Estimated by a model fitted to DFT

The arsenic-silicon pair (As_Hf–Si_Hf) in baddeleyite-type hafnium dioxide was studied in ML-estimated HSE06 (remark: shallow levels aren't counted), where its Ec − ε(+/−) equals 2.34 eV. Within surrogate HSE06, Si on C's site next to interstitial Cr in 4H-SiC (P63mc) (remark: shallow levels aren't counted) is found to have an Ec − ε(+/0) of 0.58 eV. C on O's site next to interstitial Mn in cubic Sc2O3 (Ia-3) was studied in ML-HSE06 (remark: shallow levels aren't counted), where its Ec − ε(2+/+) equals 3.08 eV. Within ML-estimated HSE06, the tellurium-hydrogen pair (Te_N–Hᵢ) in gallium(III) nitride (GaN) (remark: shallow levels aren't counted) is found to have an Ec − ε(2+/0) of 1.05 eV. The hafnium-magnesium pair (Hf_B–Mg_B) in h-boron nitride (#194) was studied in estimated HSE06 (remark: shallow levels aren't counted), where its Ec − ε(2+/+) equals 5.12 eV. Zr on Ca's site next to Zr on Ca's site in CaF2 (Fm-3m) was studied in estimated HSE06 (remark: shallow levels aren't counted), where its Ec − ε(3+/2+) equals 3.47 eV. Within surrogate HSE06, the gallium-antimony pair (Ga_W–Sb_W) in 2H-tungsten(IV) selenide (remark: shallow levels aren't counted) is found to have an Ec − ε(−/2−) of 0.79 eV. Al on Ti's site next to P on Ti's site in anatase TiO2 (I41/amd) was studied in surrogate HSE06 (remark: shallow levels aren't counted), where its Ec − ε(+/0) equals 2.9 eV.